Q: What does ML-r²SCAN give for intermetallic YAu2Zn2Ga2 (C2/m, #12)?
A: The ε2^inter(0.75 eV) is 45.

Q: What does ML-r²SCAN give for intermetallic CaNiIn2 (Cmcm, #63)?
A: The ε2^inter(0.75 eV) is 36.

Q: What does ML-r²SCAN give for Mg7Ga4Ni2Ag2 (P-1)?
A: The ε2^inter(0.75 eV) is 59.

Q: What does ML-r²SCAN give for the scandium zirconium arsenide ScZr4As5 (I4/mmm, #139)?
A: The ε2^inter(0.75 eV) is 16.

Task: estimate the ML-r²SCAN result for the palladium gallium antimonide Pd3GaSb (C2/c, #15).
Answer: ε2^inter(0.75 eV) 47

Task: estimate the ML-r²SCAN result for the barium silver phosphide Ba2Ag3P4 (Ibam, #72).
Answer: ε2^inter(0.75 eV) 6

Task: estimate the ML-r²SCAN result for intermetallic V2Co3Ni3 (Pmmm, #47).
Answer: ε2^inter(0.75 eV) 46

Q: What does ML-r²SCAN give for the titanium gold boride Ti8AuB5 (C2/m, #12)?
A: The ε2^inter(0.75 eV) is 45.

Q: What does ML-r²SCAN give for intermetallic BaAg2In (R-3m, #166)?
A: The ε2^inter(0.75 eV) is 25.

Q: What does ML-r²SCAN give for the barium nickel silicide BaNi6Si (R-3m, #166)?
A: The ε2^inter(0.75 eV) is 46.

Q: What does ML-r²SCAN give for MgRhRuGe (F-43m)?
A: The ε2^inter(0.75 eV) is 12.

Q: What does ML-r²SCAN give for the ytterbium yttrium molybdenum oxide YbYMo2O8 (P2/c, #13)?
A: The ε2^inter(0.75 eV) is 4.3.

Task: estimate the ML-r²SCAN result for Hf3Lu8OZr4 (R-3m, #166).
Answer: ε2^inter(0.75 eV) 45

Task: estimate the ML-r²SCAN result for the scandium nickel boride ScNi3B4 (P63/m, #176).
Answer: ε2^inter(0.75 eV) 39

Q: What does ML-r²SCAN+rVV10 give for the lead platinum selenide PbPtSe (Pca21, #29)?
A: The ε2^inter(0.75 eV) is 4.6.

Task: estimate the ML-r²SCAN result for intermetallic MgVRuCu (F-43m, #216).
Answer: ε2^inter(0.75 eV) 54

Q: What does ML-r²SCAN give for La6Mg6NiPt4Se (R-3, #148)?
A: The ε2^inter(0.75 eV) is 49.

Q: What does ML-r²SCAN give for intermetallic Ca5GaSn5Hg2 (Cm, #8)?
A: The ε2^inter(0.75 eV) is 32.

Q: What does ML-r²SCAN give for intermetallic LaLu9Ga28Pt8 (P4mm, #99)?
A: The ε2^inter(0.75 eV) is 36.

Q: What does ML-r²SCAN give for intermetallic Ir2HfPd (I4/mmm, #139)?
A: The ε2^inter(0.75 eV) is 44.

Q: What does ML-r²SCAN+rVV10 give for AsNaTe2Zr2 (R-3m, #166)?
A: The ε2^inter(0.75 eV) is 8.

Q: What does ML-r²SCAN give for intermetallic Ga2InMn (Pmmn, #59)?
A: The ε2^inter(0.75 eV) is 64.

Q: What does ML-r²SCAN give for intermetallic HfNbY4 (F-43m, #216)?
A: The ε2^inter(0.75 eV) is 48.

Q: What does ML-r²SCAN+rVV10 give for CuZn2CaS4 (I-42m)?
A: The ε2^inter(0.75 eV) is 7.